ML estimates for known or invented materials (not simulated directly).

With ML-r²SCAN, against HSE06's band edges, we obtain for the Cl<sub>i</sub> defect in MgTiO<sub>3</sub> (magnesium titanate) (R3m) a deepest defect transition level, from the nearer of the VBM and CBM of 2.27 eV. With ML-DFT-r2SCAN, we obtain for Al10Pd6C (P-31m) a 11 component of the elastic stiffness tensor in Voigt notation of 218 GPa. With ML-DFT-r2SCAN, we obtain for ZrNi<sub>14</sub>Fe (P4/mmm) a 33 component of the elastic stiffness tensor in Voigt notation of 276 GPa. With ML-r²SCAN+U shifted to the HSE06 gap, we obtain for RbMnAlF<sub>6</sub> (Imma) a direct contribution to the absorption coefficient at 589 nm of 0.0 per μm. With ML-r²SCAN shifted to the HSE06 gap, we obtain for KLi(NO<sub>3</sub>)<sub>2</sub> (P-1) an estimated onset–gap separation (E<sub>onset</sub> − E<sub>gap</sub>) of 0.307 eV. Calculations on Ba<sub>8</sub>Sr<sub>4</sub>Pa<sub>2</sub>Mn<sub>4</sub>C<sub>3</sub> (P-1) with ML-r²SCAN+rVV10 yield a CIELAB lightness of 72.8. Calculations on a (001)-oriented surface of YTi<sub>2</sub>TeO<sub>6</sub>F<sub>3</sub> (P2<sub>1</sub>/m) (from the bulk band edges) with ML-DFT-HSE06 yield an electron affinity χ of 4.07 eV. With ML-DFT-r2SCAN, we obtain for LaTa<sub>2</sub>TiSi<sub>8</sub>Tc<sub>2</sub> (Immm) a v<sub>F</sub>,rms of 3.43 ×10⁵ m/s.